Estimates, from a fitted model

ML-estimated elastic modulus E [GPa]:
Zn4Ir: 145
CuCo2Ge2: 203
MgB12H10O24: 64
GaPdBa: 43.7
In4Ti4HfN: 165
TiNbInC: 238
K3FeF6 (space group P21/c): 43.3
Sn0.0274Al0.8846Ge0.108Ni0.98: 187
Li3Bi2: 37.2
P2N: 97
RuFe2C: 235
Mo0.2Nb0.8Ga3: 180
Pt0.93Rh0.07: 172
Fe3Ta: 240
AlV2I (space group P6_3/mmc): 93
OFe2: 120
O0.27Rh0.73: 211
Ta0.96P0.04N0.98: 462
Zr3SiC2: 298
Mo0.98Ta0.02O2 (space group Fm-3m): 251
Cd3.4Si0.6N0.95: 78
ZrNi0.58Co0.42Sn: 172
Fe0.05Cr0.95N0.97: 407
Zr0.12V0.88C: 442